{"compound": "Hf3Y on amorphous ZrO2", "method": "ML-r²SCAN", "remark": "a learned potential made the glass", "unrelaxed work of separation [J m-2]": 4.3}
{"compound": "interface between crystalline V3AlN4 and a-Al2O3, interfacial oxygen 2 nm⁻²", "method": "ML-r²SCAN", "remark": "a learned potential made the glass", "unrelaxed work of separation [J m-2]": 2.7}
{"compound": "interface between largely disordered Sr and a-HfSiO4", "method": "ML-r²SCAN", "remark": "a learned potential made the glass", "unrelaxed work of separation [J m-2]": 2.9}
{"compound": "interface between CdPb and a-ZrO2", "method": "ML-r²SCAN", "remark": "a learned potential made the glass", "unrelaxed work of separation [J m-2]": 0.3}
{"compound": "crystalline Mo3WC4 on amorphous HfO2 with 2 O/nm² between them", "method": "ML-r²SCAN", "remark": "a learned potential made the glass", "unrelaxed work of separation [J m-2]": 2.7}
{"compound": "interface between crystalline Ti3AlN4 and a-Al2O3, interfacial oxygen 7 nm⁻²", "method": "ML-r²SCAN", "remark": "a learned potential made the glass", "unrelaxed work of separation [J m-2]": 4.4}
{"compound": "crystalline AlOs on amorphous Al2O3", "method": "ML-r²SCAN", "remark": "a learned potential made the glass", "unrelaxed work of separation [J m-2]": 2.4}
{"compound": "interface between Pt3Bi and a-HfSiO4", "method": "ML-r²SCAN", "remark": "a learned potential made the glass", "unrelaxed work of separation [J m-2]": 0.3}
{"compound": "PdTa on amorphous Al2O3", "method": "ML-r²SCAN", "remark": "a learned potential made the glass", "unrelaxed work of separation [J m-2]": 1.8}
{"compound": "crystalline Zr3CaAs4 on amorphous Al2O3", "method": "ML-r²SCAN", "remark": "a learned potential made the glass", "unrelaxed work of separation [J m-2]": 1.4}
{"compound": "interface between crystalline Mo3Ir and a-HfO2, interfacial oxygen 4.5 nm⁻²", "method": "ML-r²SCAN", "remark": "a learned potential made the glass", "unrelaxed work of separation [J m-2]": 3.1}
{"compound": "interface between AlCa and a-SiO2", "method": "ML-r²SCAN", "remark": "a learned potential made the glass", "unrelaxed work of separation [J m-2]": 2.2}
{"compound": "interface between largely disordered WTi and a-Al2O3, interfacial oxygen 2 nm⁻²", "method": "ML-r²SCAN", "remark": "a learned potential made the glass", "unrelaxed work of separation [J m-2]": 3.3}
{"compound": "interface between crystalline Hf3Be and a-Al2O3, interfacial oxygen 7 nm⁻²", "method": "ML-r²SCAN", "remark": "a learned potential made the glass", "unrelaxed work of separation [J m-2]": 2.5}
{"compound": "interface between crystalline Ti3MoN4 and a-HfO2", "method": "ML-r²SCAN", "remark": "a learned potential made the glass", "unrelaxed work of separation [J m-2]": 1.9}
{"compound": "interface between ZrSi and a-SiO2", "method": "ML-r²SCAN", "remark": "a learned potential made the glass", "unrelaxed work of separation [J m-2]": 1.3}